Output of a DFT surrogate (not simulated directly):

Task: estimate the ML-r²SCAN result for Fe3Pt2AuO12 (P-421m).
Answer: abs(P(E_F)) 7.2 %

Task: estimate the ML-r²SCAN result for Co4Pa6AcSi3C6 (Pmmm).
Answer: ρ_calc 10.4 g/cm³